Estimated by a model fitted to DFT

At the ML-r2SCAN+rVV10 level, a film of Y (0001) on Li₂SiO₃ (100) (remark: this method failed a lab check: a work of adhesion's change between two substrates) shows an interface separation energy of 0.73 J/m².

At the ML-r2SCAN+rVV10 level, Nb₃Pt (110) (Pm3̄n) deposited on Fe (100) (Im3̄m) shows a work of separation per unit area of 4.96 J/m².

According to ML-r2SCAN+rVV10, a film of Y (0001) on BaO-terminated BaZrO₃ (001) (remark: this method failed a lab check: a work of adhesion's change between two substrates) has an interface separation energy of 1.3 J/m².

At the ML-r2SCAN+rVV10 level, CuI (110) (F4̄3m) deposited on SrSnO₃ (001) (Pnma) shows a work of separation per unit area of 0.9 J/m².